Estimated by a model fitted to DFT

film of Fe3Si(100) on Co2MnGa(110); estimated r2SCAN+rVV10; interfacial work of separation 4.5 J/m²